compound & space group & theory & excess of the least direct gap over the band gap by DD-r2SCANH [eV] \\
\hline
VKTeO$_{6}$ & Pnma & ML-DD-r2SCANH with spin-orbit coupling & 0.018 \\
Zn$_{3}$TeSe$_{2}$ & P3m1 & ML-DD-r2SCANH with spin-orbit coupling & 0.000 \\
B2PN & I-42d & ML-DD-r2SCANH & 0.261 \\
lithium aluminum arsenide Li$_{3}$AlAs$_{2}$ & I-42d & ML-DD-r2SCANH with spin-orbit coupling & 0.016 \\
CdCu$_{2}$SiTe$_{4}$ & I-42m & ML-DD-r2SCANH with spin-orbit coupling & 0.014 \\
ordered K$_{0.5}$Rb$_{0.5}$BrCl$_{4}$O & P3$_{1}$21 & ML-DD-r2SCANH with spin-orbit coupling & 0.019 \\
Sr5Ta2O10 & P21 & ML-DD-r2SCANH with spin-orbit coupling & 0.022 \\
W$_{2}$Ag$_{3}$Na$_{3}$O$_{6}$F$_{6}$ & R-3 & ML-DD-r2SCANH with spin-orbit coupling & 0.100 \\
Ca3GeO5 & P4/ncc & ML-DD-r2SCANH with spin-orbit coupling & 0.002 \\
ordered Sn$_{0.5}$Ge$_{0.5}$C & I-42d & ML-DD-r2SCANH with spin-orbit coupling & 0.010 \\
NaAsSe$_{2}$ & P2$_{1}$/c & ML-DD-r2SCANH with spin-orbit coupling & 0.062 \\
TlBaBiTeO6 & P4/nmm & ML-DD-r2SCANH with spin-orbit coupling & 0.529 \\